Learned estimates of DFT results for possibly hypothetical materials

| Compound | Space group | Case | Method | Remark | Result |
|---|---|---|---|---|---|
| CdBe3S4 | R3m | (11-20) surface, from the bulk band edges | ML-r2SCAN+rVV10 | - | ionisation energy 5.63 eV |
| LaIn(AsO4)2 | I-4 | - | ML-r2SCAN | - | hole effective mass 3.9 m₀ |
| In0.25Al0.1875Ga0.5625As/AlP on Al0.9375Ga0.0625As(001) | - | - | ML-HSE06 + spin-orbit coupling | this method failed a lab check | conduction-band edge of AlP above that of In0.25Al0.1875Ga0.5625As -0.29 eV |
| Li16Ti3Fe3 | R-3m | - | ML-r2SCAN | - | room-temperature resistivity 60 μΩ-cm |